# Estimates from a network trained on simulations for real and hypothetical materials (not first-principles results)

We ran ML-DFT-r2SCAN on Bi2Te2O5(TeO3)2 (P21/c) and found that its low-frequency dielectric constant is 29.6.

When the (10-10) face of CO (carbon monoxide) (P63mc) is calculated with ML-DFT-r2SCAN, the ionization energy is 7.92 eV.